HfTl gate electrode on HfO2
functional: ML-r2SCAN
remark: a learned potential made the glass
work of separation W_sep without relaxation: 1.70 J/m2